crystal, symmetry, case, method, remark, result
Sc5As2Te2, Cmce, "Sc migration by the vacancy mechanism, path: the easiest", ML-r²SCAN on a learned potential's paths, -, migration barrier 1.57 eV
junction between CdSe1−xTex (x = 0.9375) and InxGa1−xSb (x = 0.5) on Hg0.4375Zn0.5625Te(001), -, -, ML-HSE06 + spin-orbit coupling, this method failed a lab check, ΔEv (CdSe0.0625Te0.9375 relative to In0.5Ga0.5Sb) -0.65 eV
CsYCdSe3, Pbcn, "(1 1 0) face, from the bulk band edges", ML-HSE06, -, valence band maximum below the vacuum level 4.96 eV
ZrNi2Si2 on 4H-SiC(0001), -, -, ML-r²SCAN with HSE06 band edges, this method failed a lab check, φBn 1.40 eV